Calculated results with some random noise added

Calculations on a defect pair of magnesium incorporated on the hafnium sublattice and magnesium incorporated on the hafnium sublattice (Mg(Hf)–Mg(Hf)) in ordered Hf₀.₅Zr₀.₅O₂ [Pc, No. 7] (modeled as an ordered alloy) with approximate HSE06 (remark: the host may rearrange around Mg_Hf–Mg_Hf(0); the host may rearrange around Mg_Hf(0)) yield a binding energy of the complex for neutral pair from neutral constituents (energy released on pairing) of 2.43 eV.

Calculations on a defect pair of a vacant carbon site and fluorine incorporated on the carbon sublattice (Va(C)–F(C)) in 4H-silicon carbide with approximate HSE06 yield a binding energy of the complex for F(C)[+] + Va(C)[-] -> (F(C)-Va(C))[0] (energy released on pairing) of 2.2 eV.